Q: What does ML-r²SCAN+rVV10 with HSE06 band edges give for KLaTe2(10-14) deposited on GeF2(100)?
A: The valence band offset E_v(KLaTe2) − E_v(GeF2) is 2.05 eV.

Q: What does ML-r²SCAN+rVV10 with HSE06 band edges give for SrO(100) deposited on Sr2ZnN2(001)?
A: The valence band offset E_v(SrO) − E_v(Sr2ZnN2) is -2.21 eV.

Q: What does ML-r²SCAN+rVV10 with HSE06 band edges give for F-43m YNiBi(110) on F-43m ZnTe(110)?
A: The valence band offset E_v(YNiBi) − E_v(ZnTe) is 1.31 eV.

Q: What does ML-r²SCAN+rVV10 with HSE06 band edges give for AlAs(100) deposited on MoSe2(0001), coincidence cell 2?
A: The valence band offset E_v(AlAs) − E_v(MoSe2) is 0.41 eV.

Q: What does ML-r²SCAN+rVV10 with HSE06 band edges give for RuSi(100) deposited on TlInTe2(110)?
A: The valence band offset E_v(RuSi) − E_v(TlInTe2) is 0.24 eV.

Q: What does ML-r²SCAN+rVV10 with HSE06 band edges give for P213 RuGe(100) on I4/mmm La2O2Te(103)?
A: The valence band offset E_v(RuGe) − E_v(La2O2Te) is 0.66 eV.

Task: estimate the ML-r²SCAN+rVV10 with HSE06 band edges result for CaZn2As2(0001) deposited on rhombohedral Al2O3(11-23).
Answer: valence band offset E_v(CaZn2As2) − E_v(Al2O3) 3.52 eV

Q: What does ML-r²SCAN+rVV10 with HSE06 band edges give for Pa-3 RuTe2(110) on Fm-3m Li2O(111)?
A: The valence band offset E_v(RuTe2) − E_v(Li2O) is 0.39 eV.